Machine-learning estimates for known or invented materials (not first-principles results).

Al-V-Co-W compound AlVCo6W2 (C2/m, no. 12)
functional: ML-r2SCAN meta-GGA
energy by which FM order is favored over the best competing order: -7 meV per magnetic atom

CrCoB3 (Cmcm)
functional: ML-r2SCAN meta-GGA
energy by which FM order is favored over the best competing order: -51 meV per magnetic atom